Estimates for ideal, clean interfaces

* Ru(0001) in contact with NbB(111): surrogate r²SCAN+rVV10 (remark: this method has passed no lab check, and failed one on pairs that react) ideal work of separation (W$_{sep}$) 5.3 J/m²
* I4/mmm TiAl3(001) on Pnma NaMgF3(101): surrogate r²SCAN+rVV10 (remark: this method failed a lab check: work of separation) separation work 1 J/m²
* orthorhombic V$_3$B$_4$(001)/rhombohedral KSmS$_2$(10$\bar{1}$4): surrogate r²SCAN+rVV10 (remark: this method failed a lab check: work of separation) separation work 1.6 J/m²
* cubic ZrIr$_3$(111)/tetragonal CoPt(100): surrogate r²SCAN+rVV10 separation work 4.3 J/m²
* cubic ScS(100)/trigonal Ti$_6$O(0001): surrogate r²SCAN+rVV10 separation work 2.4 J/m²
* Sn(100) on Y2Si2O7(110) (thortveitite structure): surrogate r²SCAN+rVV10 (remark: this method failed a lab check: a work of adhesion's change between two substrates) ideal work of separation (W$_{sep}$) 0.5 J/m²
* cubic ZrRu(110)/orthorhombic HfGe$_2$(001): surrogate r²SCAN+rVV10 separation work 3.1 J/m²
* P6/mmm ScB2(0001) on Pm-3m CoAl(110): surrogate r²SCAN+rVV10 separation work 4.9 J/m²